Learned estimates of DFT results.

With ML-r²SCAN+rVV10 with HSE06 band edges, we obtain for a hexagonal CdSe (10-10)/hexagonal ZnO (0001)A heterostructure a valence offset (film less substrate) of 1.13 eV.
With ML-r2SCAN, we obtain for orthorhombic Ta<sub>3</sub>WMn<sub>4</sub> (#47) a bulk modulus of 274 GPa.
With ML-r2SCAN, we obtain for the (201) surface of monoclinic HgScSe<sub>2</sub> (#12) a surface energy of 0.25 J/m².
Calculations on tetragonal Mo<sub>2</sub>N (001)/tetragonal InGaSb<sub>2</sub> (100) [zincblende (110)] with ML-r²SCAN+rVV10 with HSE06 band edges (remark: this method failed a lab check) yield an electron barrier of 0.05 eV.
Calculations on Si–Te–S glass (52 at.% Si, 42 at.% Te and 6 at.% S) with ML-r2SCAN (remark: a learned potential made the glass) yield a static dielectric constant of 11.2.
Calculations on monoclinic ordered Cs<sub>0.5</sub>Na<sub>0.25</sub>Li<sub>0.25</sub>BBr<sub>4</sub> (#12) with ML-r²SCAN+rVV10 yield a mean electron mass of 1.50 electron masses.
With ML-RPBE, we obtain for the (110) surface of cubic Ca<sub>6</sub>NaO<sub>8</sub> (#225) an adsorption energy of O by RPBE of 1.76 eV.
With ML-r²SCAN+rVV10, we obtain for amorphous La36Hf34Al30 oxynitride with 48% N (remark: a learned potential made the glass) a density of 6.73 g/cm³.
Calculations on an aluminum-on-silicon substitution in rhombohedral silicon carbide (#160) with an ML model of the study of a defect (r²SCAN, against HSE06's band edges, with one trapped carrier's self-interaction removed) (remark: further charges may be stable) yield a defect's formation energy in mid-gap, under the growth that favours it of 0.77 eV.
With ML-HSE06 + SOC, we obtain for the In<sub>0.25</sub>Al<sub>0.25</sub>Ga<sub>0.5</sub>As<sub>0.25</sub>Sb<sub>0.75</sub>/In<sub>0.3125</sub>Ga<sub>0.6875</sub>As<sub>0.125</sub>P<sub>0.875</sub> interface, coherently strained to (110)-oriented InP (remark: this method failed a lab check) an electron barrier from the first layer into the second of -0.38 eV.
Calculations on zinc on the potassium site in tetragonal ZnKAs (#129) (optimal growth conditions for forming the defect) with ML-r²SCAN with HSE06 band edges (remark: further charges may be stable) yield a formation energy with Fermi level in mid gap of 1.42 eV.
With ML-r²SCAN with HSE06's shift, we obtain for amorphous Hf77Y18Sr5 oxynitride with 6% N (remark: a learned potential made the glass; this method failed a lab check) an estimated Tauc gap of 4.57 eV.
Calculations on hexagonal Mo<sub>2</sub>GaC (0001)/cubic SrO (100), lattice match 2 with ML-r²SCAN+rVV10 with HSE06 band edges (remark: this method failed a lab check) yield an electron barrier of 1.34 eV.
Calculations on Cmcm ScSi(010) on Pnma Cr3C2(001) with ML-r²SCAN+rVV10 (remark: this method failed a lab check) yield a work of separation of 3.08 J/m².
With ML-r²SCAN+rVV10, we obtain for 1L-α-In<sub>2</sub>Se<sub>3</sub> (octahedral In down) supported on Cu (110) a unrelaxed work of separation of 1.42 J/m².
Calculations on orthorhombic SnV<sub>2</sub>O<sub>5</sub> (#59) with ML-r²SCAN+U yield a hole mass of 6.1 m_e.
Calculations on trigonal Ni<sub>12</sub>Zn<sub>9</sub>Sn<sub>2</sub>Ge (#164) with ML-r2SCAN yield a shear modulus of 41.1 GPa.
With ML-HSE06 + SOC, we obtain for GaSb/Al0.3125Ga0.6875Sb on In0.5Al0.5As(001) (remark: this method failed a lab check) an electron barrier from the first layer into the second of 0.02 eV.
With ML-r2SCAN, we obtain for Ag at infinite dilution in hexagonal phosphorus (#194) a heat of solution from its element of 1.27 eV.
With ML-r²SCAN+rVV10, we obtain for rhombohedral K<sub>3</sub>La<sub>3</sub>ZrS<sub>8</sub> (#166) a hole mass of 1.64 m_e.
Calculations on the (001) surface of monoclinic Ca<sub>4</sub>GeSe<sub>4</sub>S (#12) with ML-r2SCAN yield an ionization potential of 5.31 eV.
Calculations on the (100) surface of cubic Dy<sub>4</sub>AsS<sub>3</sub> (#221) with ML-r2SCAN yield a surface energy of 0.69 J/m².
With ML-r²SCAN+U+rVV10, we obtain for triclinic Pt<sub>6</sub>H<sub>20</sub>CuRhO<sub>16</sub> (#2) a hole mass of 5.6 m_e.
Calculations on monoclinic TbSnO<sub>3</sub>I (#12) with ML-r²SCANh yield a static permittivity of 11.2.
With ML-r2SCAN, we obtain for the amorphous SiO<sub>2</sub>/HfO<sub>2</sub> interface modified by an oxide layer of 75 at.% Li and 25 at.% Pm on a cation basis (remark: a learned potential made the glass; this method failed a lab check; the HfO2 is largely crystalline) a threshold shift of -0.789 V.
Calculations on Tl2Ti2O7 (Pnma) with ML-HSE06 yield an electronic permittivity of 6.07.
With ML-r2SCAN, we obtain for triclinic Rb<sub>2</sub>PdO<sub>2</sub> (#2) an electronic permittivity by r2SCAN of 4.02.
Calculations on HfV18Cr4SiSn3 (I-42m) with ML-r2SCAN yield a shear modulus of 71 GPa.
With ML-r2SCAN, we obtain for La3MoO6 (P63/mcm) a mean electron mass of 1.22 electron masses.
With an ML model of a learned potential, we obtain for LaSiMgO<sub>x</sub> glass (La:Si:Mg = 47:45:8) a density of 4.56 g/cm³.
With ML-r²SCAN with HSE06 band edges, we obtain for interstitial O in Zn2BeO3 (Imm2) (remark: further charges may be stable) a transition level above valence band (0/-1) of 2.53 eV.
With ML-r2SCAN, we obtain for trigonal Li<sub>3</sub>GdN<sub>2</sub> (#164) a shear modulus of 79 GPa.